Surrogate-model predictions for materials that may not exist.

[ML-r2SCAN+U and HSE06] trigonal MgZnNiF₆ in P3̄1c: electronic permittivity = 2.23
[ML-HSE] monoclinic Cs₂BaCd₂O₄ in C2/m: electronic permittivity = 3.54
[ML-HSE] orthorhombic NdYO₃ in Pnma: electronic permittivity = 3.96
[ML-r2SCAN+U and HSE06] tetragonal Rb₃NaMn₂O₈ in I4₁/amd: electronic permittivity = 2.97
[ML-r²SCAN] monoclinic Zn₂GeSiSb₄ in P2₁: electronic permittivity by r2SCAN = 15.9
[ML-HSE] CoGa2F9 in C2/m: electronic permittivity = 2.33
[ML-r²SCAN] orthorhombic Ga₂Fe₁₂B₆O₂₉ in Cmcm: electronic permittivity by r2SCAN = 5.53
[ML-r²SCAN] La2Mo2O7 in P-1: electronic permittivity by r2SCAN = 6.63
[ML-r²SCAN] trigonal Ca₅V₄O₁₅ in P321: electronic permittivity = 4.39
[ML-r²SCAN] RaLaScZrO6 in P21: electronic permittivity = 4.60
[ML-r²SCAN] SnSc2Te4 in Pnma: electronic permittivity by r2SCAN = 13.9
[ML-HSE] Ba4Ta7CrCo7O30 in P-1: electronic permittivity = 4.23
[ML-HSE] trigonal BaCa₂Se₃ in P3̄m1: electronic permittivity = 4.91
[ML-HSE] Sm3MoO6(BO3) in R-3m: electronic permittivity = 3.92
[ML-r²SCAN] monoclinic NiSi₄B₂₈As₃₀ in Cm: electronic permittivity = 11.5
[ML-HSE] monoclinic LaWFeO₆ in P2₁: electronic permittivity = 4.80
[ML-PBE0] triclinic SrLu₃AlSiO₉ in P1: electronic permittivity = 3.24
[ML-r²SCAN] B2Ta2O7F2 in R-3: electronic permittivity = 3.40
[ML-HSE] monoclinic Li₂₂Cu₄O₁₃ in C2/m: electronic permittivity = 3.23
[ML-HSE] tetragonal K₂OsO₂Br₄ in I4/mmm: electronic permittivity = 3.23
[ML-HSE] triclinic Sr₂ZnTeRhO₉ in P1̄: electronic permittivity = 4.32
[ML-r²SCAN] monoclinic La₁₆Si₂₃CO₇₂ in Cm: electronic permittivity by r2SCAN = 3.09
[ML-HSE06, on the structure from r2SCAN+U] cubic Rb₂NaMoF₆ in Fm3̄m: electronic permittivity = 2.16
[ML-HSE] HgRuBr2F4 in R-3m: electronic permittivity = 3.65